These calculated values have been blurred a little, so none is exact

monoclinic HfO2 (No. 14), Si-on-Hf substitution paired with an Y-on-Hf substitution (Si_{Hf}–Y_{Hf})
functional: approximate HSE
remark: the host may rearrange around Si_Hf–Y_Hf(+1)
transition level below conduction band (+2/+1): 5.72 eV